{"compound": "La2O3", "space_group": "Cmc21", "system": "(010) surface, from the bulk band edges", "method": "ML-HSE", "IP [eV]": 5.76}
{"compound": "amorphous Zr85Nb11Y4 oxynitride with 22% N", "method": "ML-r2SCAN with HSE06's shift", "remark": "a learned potential made the glass; this method failed a lab check", "estimated Tauc gap [eV]": 3.44}
{"compound": "Zr8MnGe2N7", "space_group": "C2, #5", "method": "ML-r²SCAN", "estimated band gap [eV]": 0.00}
{"compound": "Y11MnGa20O48", "space_group": "C2, #5", "system": "(100) face", "method": "ML-r²SCAN", "IP [eV]": 5.03}
{"compound": "CaC2O4", "space_group": "Pmna, #53", "system": "interstitial H atom (H_i)", "method": "ML-HSE", "remark": "further charges may be stable", "E(+/0) - E_VBM [eV]": 3.25}
{"compound": "β-Ga2O3/β-Al1.5Ga0.5O3, coherently strained to (001)-oriented β-AlGaO3", "method": "an ML model of a dielectric-dependent hybrid+SOC", "remark": "this method failed a lab check", "valence-band offset (β-Ga2O3 minus β-Al1.5Ga0.5O3) [eV]": 0.29}
{"compound": "monolayer arsenene on Sn(101)", "method": "ML-r2SCAN+rVV10", "energy per unit area to separate the interface into unrelaxed slabs [J/m^2]": 0.39}
{"compound": "a-Zr0.54Ga0.36Ta0.1O1.87", "method": "ML-r²SCAN", "remark": "a learned potential made the glass", "low-frequency dielectric constant": 18.8}